Rough figures, taken from calculations and perturbed at random

According to approximate HSE06, a single Be atom replacing Ga with Be substituting for Ga as its nearest neighbour in β-Ga2O3 has a defect-pair binding energy for Be_Ga(0) + Be_Ga(0) → Be_Ga–Be_Ga(0) of 0.05 eV.
At the approximate HSE06 level, the Sn-on-Ga substitution in the first coordination shell of Al occupying one Ga site in crystalline InGaZnO4, with Ga and Zn ordered in rows shows a binding energy, neutral complex from neutral partners of -0.19 eV.
At the approximate HSE06 level, substitutional F on the C sublattice beside C replacing a Si atom in 4H-SiC shows a thermodynamic charge transition level (+1/0) from the valence band of 1.83 eV.
At the approximate HSE06 level, a single Te atom replacing As with Te substituting for As as its nearest neighbour in zinc-blende AlAs (remark: the host may rearrange around Te_As–Te_As(0)) shows a binding energy, neutral complex from neutral partners of 0.46 eV.
According to approximate HSE06, one Na atom in place of a host Ca atom next to an empty Ca lattice site in CaF2 (Fm-3m) (remark: the host may rearrange around Na_Ca–v_Ca(0); the host may rearrange around Na_Ca–v_Ca(-1)) has a location of ε(0/-1) above the valence band edge of 0.77 eV.
At the approximate r2SCAN level, F_N bound to a nearest-neighbour N vacancy, q = +3 in GaN (P63mc) (wurtzite) (remark: The guest and the vacancy have formal charges of one sign, so they may repel, and be kept together only by the definition) shows an activation energy for migration (within the (0 0 1) plane) of 3.77 eV.
According to approximate HSE06, Si replacing a Ge atom next to a missing Ge atom in rutile GeO2 (remark: Si_Ge–v_Ge can rearrange into a lower defect; v_Ge can rearrange into a lower defect) has a binding energy for Si_Ge(0) + v_Ge(-2) → Si_Ge–v_Ge(-2) of 0.65 eV.
At the approximate r2SCAN level, Ag migration by the interstitial mechanism in HfO2 (P21/c) (monoclinic, charge +1) shows a diffusion barrier (in all three dimensions) of 3.12 eV.
At the approximate HSE06 level, the Ge_Si-O_i complex in α-quartz SiO2 (P3221) shows a binding energy (positive if they attract) (between neutral defects) of -0.1 eV.
According to approximate HSE06, the +1 state of Cu on interstitial sites in bulk 2H-WS2 has a migration enthalpy (within the (0 0 1) plane) of 0.11 eV.
According to approximate HSE06, Ga on the Si sublattice immediately neighbouring a single Sn atom replacing Si in silicon (remark: Ga_Si–Sn_Si(+1) may not be converged) has a binding energy for Ga_Si(-1) + Sn_Si(0) + 2 h⁺ → Ga_Si–Sn_Si(+1) of -0.19 eV.
At the approximate r2SCAN level, the P_Si-V_Si pair in NiSi2 (Fm-3m) (fluorite-type) shows a kinetic barrier to long-range diffusion (in all three dimensions) of 1.68 eV.
According to approximate HSE06, interstitial H paired with Ga on the Mg sublattice at nearest-neighbour distance in rock-salt MgO has a binding energy (positive if they attract) (Fermi level at mid-gap) of 0.2 eV.
At the approximate HSE06 level, the In_Ga-V_Ga complex in zinc-blende GaAs (F-43m) (remark: In_Ga–v_Ga can rearrange into a lower defect; v_Ga can rearrange into a lower defect) shows a charge-conserving binding energy for In_Ga(0) + v_Ga(-1) → In_Ga–v_Ga(-1) of 0.24 eV.
According to approximate HSE06, N at a site normally held by O immediately neighbouring W on the Hf sublattice in Hf0.5Zr0.5O2 in hafnia's polar orthorhombic form, with Hf and Zr in alternate (001) planes (remark: some electrons of N_O–W_Hf(-5) may be the host's own; N_O–W_Hf(-5) may not be converged; some electrons of W_Hf(-6) may be the host's own; W_Hf(-6) may not be converged; the host may rearrange around W_Hf(-6); a level of N_O–W_Hf may be missing) has an equilibrium binding energy at the conduction band's bottom of -0.64 eV.
At the approximate HSE06 level, Cl interstitial in charge state +1 in ZrSiO4 (I41/amd) (zircon-type) shows a migration barrier (along [0 0 1]) of 0.21 eV.
At the approximate HSE06 level, the 1NN complex of O substituting for P with N occupying one P site in zinc-blende GaP (F-43m) shows a charge-conserving binding energy for N_P(0) + O_P(0) → N_P–O_P(0) of 0.01 eV.
According to approximate HSE06, the Be_B-O_N complex in h-BN (P63/mmc) has a binding energy with the Fermi level at the conduction band's bottom of 1.44 eV.
At the approximate HSE06 level, C at a site normally held by N and the N monovacancy side by side in orthorhombic Si2N2O (remark: C_N–v_N(+1) can rearrange into a lower defect; C_N–v_N can rearrange into a lower defect; v_N can rearrange into a lower defect) shows an association energy for C_N(0) + v_N(+1) → C_N–v_N(+1) of -0.27 eV.
According to approximate HSE06, the Mg_Al-V_Al pair in α-Al2O3 (remark: Mg_Al–v_Al can rearrange into a lower defect; v_Al can rearrange into a lower defect) has a binding energy (positive if they attract) (Mg_Al(-1) + v_Al(-2) → Mg_Al–v_Al(-3)) of 0.14 eV.
At the approximate HSE06 level, a nearest-neighbor pair of a vacancy on the N site and an Y atom occupying an Al site in wurtzite AlN (P63mc) shows a binding energy (Fermi level at the conduction band's bottom) of 1.83 eV.
According to approximate r2SCAN, Ge in interstitial configuration in charge state +2 in diamond has a long-range migration barrier (in all three dimensions) of 5.21 eV.
According to approximate HSE06, a complex of one Ga atom in place of a host Zn atom and Cl occupying one O site at nearest-neighbour separation in wurtzite ZnO (P63mc) has a binding energy (positive if they attract) (Cl_O(+1) + Ga_Zn(+1) → Cl_O–Ga_Zn(+2)) of -0.84 eV.
According to approximate HSE06, Zn on Cu's site next to a vacancy of O in cuprite Cu2O has a binding energy (positive if they attract) (Fermi level at the valence band's top) of 0.7 eV.